* Ga15O8N14 in Cc, (110) surface: ML-r²SCAN surface energy 1.23 J/m²
* film of Pt (110) (Fm-3m) on Ba2HfS4 (001) (I4/mmm): ML-r2SCAN+rVV10 (remark: this method failed a lab check) work per unit area to separate the interface into two free surfaces 1.86 J/m²
* monoclinic Sr4Yb3LuF20 in C2/c: ML-r2SCAN+U compression modulus 93 GPa
* trigonal Ag2FeGaO4 in P-3m1: ML-r2SCAN+U (remark: without LO-TO splitting) ω_max(Γ) 676 cm⁻¹
* Ca4Cr4IrC4S in P6/mmm: ML-r²SCAN formation energy per atom -0.39 eV per atom
* ZrSe2 monolayer supported on Nb (110): ML-r2SCAN+rVV10 unrelaxed separation energy per unit area 2.16 J/m²
* amorphous Si60Nb23Ta17 oxide: ML-r2SCAN with HSE06's shift (remark: a learned potential made the glass; this method failed a lab check) predicted optical gap E_opt from Tauc extrapolation 4.76 eV
* orthorhombic CsNpNi6SnS5 in Cmm2: ML-r2SCAN+rVV10 predicted bandgap energy 0.00 eV
* Mn in I-43m, dilute W solute: ML-r²SCAN solution energy referenced to the solute's elemental chemical potential 0.30 eV
* monoclinic BaAsO4 in P21/c: ML-r2SCAN and HSE06 static dielectric constant κ 9.4
* amorphous Cu80La13P7 oxide: ML-r²SCAN (remark: a learned potential made the glass) static dielectric constant 14.6
* 2L-HfTe3: ML-r2SCAN+rVV10 (remark: this method failed a lab check) energy per unit area required to separate the layers 0.381 J/m²
* orthorhombic VMn3Rh4(114) surface in Pmmm: ML-r²SCAN surface energy 2.14 J/m²
* tetragonal RbBaHgSb in P4/nmm: ML-r²SCAN hole effective mass 0.68 m_0
* ScMgAu2 in P4/mmm: ML-r²SCAN formation energy per atom -0.76 eV per atom
* amorphous Si56Lu32Ta12 oxynitride with 81% N: ML-r2SCAN+rVV10 (remark: a learned potential made the glass) density ρ 6.22 g/cm3